Within ML-r²SCAN, trigonal Sr₄Tm₂Mn₈CuPt₅ (P-3m1) is found to have a free-carrier plasma frequency of 2.1 eV.

Within ML-r²SCAN, cubic Ba₂LaInO₆ (Fm-3m) is found to have a free-carrier plasma frequency of 2.3 eV.

Within ML-r²SCAN, tetragonal La₅AgTe₄ (I4/m) is found to have a free-carrier plasma frequency of 1.7 eV.

Within ML-r²SCAN, monoclinic BaZn₁₁Al (C2/m) is found to have a free-carrier plasma frequency of 5.3 eV.

Within ML-r²SCAN+rVV10, from the Fermi surface, monoclinic Hf₄CuSi₄ (C2/m) is found to have a ⟨ωp⟩ of 3.5 eV.

Hf2NbMn8Al (P3m1) was studied in ML-r²SCAN, where its free-carrier plasma frequency equals 1.4 eV.

Within ML-r²SCAN, BaZn2Ru2 (I4/mmm) is found to have a free-carrier plasma frequency of 3.1 eV.

Within ML-r²SCAN, orthorhombic HfTi₂Sn (Cmcm) is found to have a free-carrier plasma frequency of 2.4 eV.

Within ML-r²SCAN, Zn11Ga3Si6Ir15 (P4/mbm) is found to have a free-carrier plasma frequency of 3.7 eV.

Within ML-r²SCAN, monoclinic Ti₁₆H₄CN (P2₁/m) is found to have a free-carrier plasma frequency of 1.6 eV.

Within ML-r²SCAN, tetragonal MgLa₅In₄ (P4/mmm) is found to have a free-carrier plasma frequency of 2.6 eV.

Within ML-r²SCAN, trigonal InNi₄Sn₁₂ (P-3m1) is found to have a free-carrier plasma frequency of 4.3 eV.